Surrogate-model predictions

Crystal	Symmetry	Case	Method	Remark	Result
β-silicon nitride	-	complex formed by a H interstitial defect and a vanadium interstitial defect	surrogate DFT-HSE06	-	binding energy of the complex (positive means attraction) for (H_i-vanadium_i)′ from H_i′ + vanadium_i× 0.97 eV
InGaZnO4	P2/m	Be_In-Be_In pair, an ordered alloy	estimated HSE06	shallow levels aren't counted	transition level below conduction band (+2/+1) 2.66 eV
monoclinic ZrO2	-	nearest-neighbour configuration of an interstitial F atom and one Li atom in an interstitial position	surrogate HSE06	-	pair binding energy for a Fermi level at the host's own trapped hole's level 0.09 eV
α-Al2O3	-	Y substituting for Al directly beside substitutional Fe on the Al site	ML-estimated HSE06	-	pair binding energy at total charge 0 0.17 eV
hexagonal GaN	-	Cu_Ga-Fe_Ga pair	ML-HSE06	-	reaction energy gain for Cu_Ga(0) + Fe_Ga(0) → Cu_Ga–Fe_Ga(0) 0.29 eV
zinc-blende GaAs	-	single Ti atom replacing Ga and Zn on the Ga sublattice on neighbouring sites	ML-estimated HSE06	-	binding energy associated with Ti_Ga(0) + Zn_Ga(-1) → Ti_Ga–Zn_Ga(-1) 0.04 eV
zinc-blende CdTe	F-43m	Sn_Cd-Ni_i pair	ML-HSE06	-	complex binding energy with E_F at the conduction band's bottom 0.34 eV
o-HfO$_{2}$	Pca2$_{1}$	pair made of vanadium in an interstitial position and a substitutional Mo impurity at the Hf site	ML-HSE06	shallow levels aren't counted	(+/0) charge transition level above the VBM 4.05 eV
cubic diamond (C)	-	Be_i defect immediately neighbouring interstitial N	ML-predicted HSE06	shallow levels aren't counted	energy of the +1/0 transition below the conduction band bottom 3.39 eV
zinc-blende InP	-	C in place of one P atom paired with Cl in place of one P atom	estimated HSE06	-	binding energy for E_F pinned at mid-gap 0.6 eV
rhombohedral LaAlO3	R-3c	first-neighbour pair formed by the Sc_La substitutional defect and an empty O lattice site	estimated HSE06	shallow levels aren't counted	+2/+1 charge-state transition energy above the VBM 3.71 eV
monoclinic Ga2O3	-	Fe_Ga-Na_i complex	ML-estimated HSE06	shallow levels aren't counted	ε(+2/+1) above the valence band maximum 0.33 eV
wurtzite BeO	P63mc	interstitial F with Te occupying one O site as its nearest neighbour	surrogate HSE06	-	pair binding energy at total charge -3 1.25 eV
silicon	-	Sb-on-Si substitution in the first coordination shell of the Co_i defect	ML-estimated HSE06	-	defect-pair binding energy for Sb_Si(+1) + Co_i(0) + e⁻ → Sb_Si–Co_i(0) 0.06 eV
alpha-quartz SiO2	P3221	Sn on the Si site next to a V_Si vacancy	ML-predicted HSE06	-	equilibrium binding energy at mid-gap 2.23 eV
YF3	Pnma	Br migration by the vacancy mechanism, orthorhombic, on F's site, paired with a vacancy of F, charge +1	ML-predicted r2SCAN	-	hopping barrier for long-range diffusion 1.55 eV
SiC	-	Cd_Si + V_Si complex carrying total charge 0, 4H	ML-r2SCAN	-	activation energy for migration 4.47 eV
diamond-cubic Ge	-	Mn_i defect directly beside one Li atom in an interstitial position	surrogate HSE06	shallow levels aren't counted	transition level above valence band (+2/+1) 0.37 eV
wurtzite AlN	-	0 state of Mo(Al) diffusing via V(Al)	ML-predicted r2SCAN	-	kinetic barrier to long-range diffusion 3.19 eV
bulk 2H-MoS2	-	substitutional Re on the Mo sublattice next to a S atom occupying a Mo site	ML-estimated HSE06	-	binding energy (positive if they attract) (Re_Mo(+1) + S_Mo(0) → Re_Mo–S_Mo(+1)) 0.08 eV
bixbyite In2O3	-	interstitial Fe paired with a Na atom at an interstitial site	estimated HSE06	-	defect-pair binding energy for Fe_i(+3) + Na_i(+1) → Fe_i–Na_i(+4) -0.95 eV
hexagonal La2O3	-	Ga on La's site next to Nb on La's site	ML-estimated HSE06	shallow levels aren't counted	depth of the +2/+1 level below the CBM 1.55 eV
bixbyite Y2O3	-	As on O's site next to a vacancy of Y	ML-predicted HSE06	-	defect-pair binding energy for As_O(+2) + v_Y(0) → As_O–v_Y(+2) 6.53 eV
fluorite CaF2	-	As replacing a F atom paired with interstitial O	ML-predicted HSE06	shallow levels aren't counted	+1/0 ionization level above the VBM 3.56 eV